Approximate values from a learned model (not simulated directly):

When a (801)-oriented surface of CsPbCl<sub>3</sub> (cesium lead chloride) (Pnma) is calculated with ML-r2SCAN+rVV10, the ionization potential (IP) is 6.18 eV.
We ran ML-DFT-r2SCAN on molybdenum in cobalt at 450 K and found that its free energy of grain boundary segregation is -0.28 eV.
We ran ML-DFT-r2SCAN on lanthanum in tungsten at 650 K and found that its free energy of grain boundary segregation is -2.70 eV.
When a (10-11)-oriented surface of TiGe<sub>2</sub> (titanium digermanide) (P-3m1) is calculated with ML-DFT-r2SCAN, the work function is 4.52 eV.
When VB on Si(111) is calculated with ML-r2SCAN with HSE06 band edges (remark: this method failed a lab check), the Schottky barrier to the conduction band is 0.55 eV.
When a stack with a mixed oxide of holmium (75%) and niobium (25%) between amorphous SiO<sub>2</sub> and amorphous HfO<sub>2</sub> is calculated with ML-DFT-r2SCAN (remark: a learned potential made the glass; this method failed a lab check; the HfO2 is largely crystalline), the V<sub>th</sub> shift is -0.228 V.
When the In<sub>x</sub>Ga<sub>1−x</sub>As (x = 0.25)/AlAs<sub>1−x</sub>Sb<sub>x</sub> (x = 0.1875) heterojunction, coherently strained to (001)-oriented GaAs is calculated with ML-HSE06+SOC (remark: this method failed a lab check), the ΔE<sub>c</sub> (AlAs<sub>0.8125</sub>Sb<sub>0.1875</sub> relative to In<sub>0.25</sub>Ga<sub>0.75</sub>As) is 0.28 eV.
We ran ML-HSE06+SOC on the Mg<sub>0.375</sub>Cd<sub>0.0625</sub>Zn<sub>0.5625</sub>O/Mg<sub>x</sub>Zn<sub>1−x</sub>O (x = 0.1875) heterojunction, coherently strained to (0001)-oriented Cd<sub>0.1875</sub>Zn<sub>0.8125</sub>O (remark: this method failed a lab check) and found that its ΔE<sub>c</sub> (Mg<sub>0.1875</sub>Zn<sub>0.8125</sub>O relative to Mg<sub>0.375</sub>Cd<sub>0.0625</sub>Zn<sub>0.5625</sub>O) is -0.11 eV.
We ran ML-DFT-r2SCAN on scheelite-type cesium perrhenate and found that its ε<sub>inf</sub> is 2.54.
When a-ZrO<sub>2</sub>-TiO<sub>2</sub>-Al<sub>2</sub>O<sub>3</sub>-Sc<sub>2</sub>O<sub>3</sub> (35.2 mol% TiO<sub>2</sub>, 15.1 mol% Al<sub>2</sub>O<sub>3</sub> and 10.7 mol% Sc<sub>2</sub>O<sub>3</sub>, balance ZrO<sub>2</sub>) is calculated with ML-DFT-r2SCAN (remark: a learned potential made the glass), the ε(0) is 20.3.
We ran ML-r2SCAN+rVV10 on the S_Hf–Hf_S double antisite in Hf<sub>2</sub>S<sub>3</sub> (Pmmn) (charge: 0) and found that its ΔE for site exchange of a nearby atom pair is 6.69 eV.
When Nb<sub>3</sub>CrBe<sub>4</sub>O<sub>12</sub> (Cmcm) is calculated with ML-DFT-HSE06, the predicted band-gap energy is 0.94 eV.
We ran ML-DFT-r2SCAN on PtFeSi (Pnma) and found that its average linear thermal expansion coefficient at 300 K is 11.3 ppm/K.
When the Sb<sub>2</sub>Ge<sub>2</sub>Se<sub>5</sub> (0001) surface (P-3m1) is calculated with ML-r2SCAN+rVV10, the ionization potential (IP) is 5.22 eV.
When O on As's site in In2AsP (R3m) (in the growth that favours it most) is calculated with ML-r2SCAN+rVV10 with HSE06 band edges (remark: further charges may be stable), the defect formation energy E^f for a mid-gap Fermi level is 1.44 eV.
When monolayer HfSe2 on AuIn2(111) is calculated with ML-r2SCAN+rVV10, the W<sub>ad</sub> (unrelaxed) is 0.48 J/m².
We ran ML-r2SCAN+rVV10 with HSE06 band edges on the Fm-3m Au(111)/P6<sub>3</sub>mc BeO(11-20) interface (remark: this method failed a lab check) and found that its Schottky barrier to the conduction band is 5.40 eV.
We ran ML-r2SCAN+rVV10 on Al(111)/1L-TiS<sub>3</sub> and found that its W<sub>ad</sub> (unrelaxed) is 1.41 J/m².
When Rh(111)/1L-MoSSe (S side down) is calculated with ML-r2SCAN+rVV10 with HSE06 band edges (remark: this method failed a lab check), the Schottky barrier to the conduction band is 0.74 eV.
When the Si_Ca–Ca_Si double antisite in V<sub>2</sub>CaSi<sub>20</sub> (Fd-3m) (charge: 0) is calculated with ML-DFT-r2SCAN, the ΔE for site exchange of a nearby atom pair is 2.65 eV.
We ran ML-DFT-r2SCAN on K and Zn on each other's sites in KZnF3 (R-3) (charge: 0) and found that its ΔE for site exchange of a nearby atom pair is 2.22 eV.
We ran ML-DFT-r2SCAN on KVO<sub>9</sub>Se<sub>2</sub> (P2<sub>1</sub>2<sub>1</sub>2<sub>1</sub>) and found that its valence-band hole effective mass is 12.6 m_0.
We ran ML-DFT-r2SCAN on Ca3Ti4Bi6F40 (P-42m) and found that its K<sub>0</sub> is 45.2 GPa.
We ran an ML model of a dielectric-dependent hybrid+SOC on β-AlIn0.25Ga0.75O3/β-Al0.75In0.5Ga0.75O3 on β-Al0.25In0.5Ga1.25O3(010) (remark: this method failed a lab check) and found that its ΔE<sub>v</sub> (β-AlIn<sub>0.25</sub>Ga<sub>0.75</sub>O<sub>3</sub> relative to β-Al<sub>0.75</sub>In<sub>0.5</sub>Ga<sub>0.75</sub>O<sub>3</sub>) is -0.07 eV.
We ran ML-DFT-r2SCAN on the ReGeF<sub>6</sub> (01-12) surface (R-3) and found that its ionization potential (IP) is 6.63 eV.
We ran ML-r2SCAN+U on NbV3O10 (P4/n) and found that its valence-band hole effective mass is 2.76 m_0.
We ran ML-DFT-r2SCAN on a stack with a mixed oxide of cerium (75%) and actinium (25%) between amorphous SiO<sub>2</sub> and amorphous HfO<sub>2</sub> (remark: a learned potential made the glass; this method failed a lab check; the HfO2 is largely crystalline) and found that its V<sub>th</sub> shift is -0.512 V.
We ran ML-DFT-r2SCAN on the (011) surface of KNaAc2H4N4 (P222) and found that its H adsorption energy (r2SCAN) is -0.28 eV.
We ran ML-r2SCAN+rVV10 with HSE06 band edges on a carbon dopant on a nitrogen site in AsNF<sub>2</sub> (Cmc2<sub>1</sub>) (remark: further charges may be stable) and found that its (0/-) charge transition level above the VBM is 3.15 eV.
When the (001) surface of Sc3SbO (Cmcm) is calculated with ML-r2SCAN+rVV10, the work function is 3.25 eV.
We ran ML-DFT-r2SCAN on the FeMg<sub>6</sub>YLa<sub>4</sub>Na<sub>6</sub> (01-17) surface (P3m1) and found that its work function is 2.80 eV.
When amorphous ZnO/ZrO<sub>2</sub>-doped TiO<sub>2</sub> (19 mol% ZnO and 3 mol% ZrO<sub>2</sub>) is calculated with ML-DFT-r2SCAN (remark: a learned potential made the glass), the ε(0) is 29.0.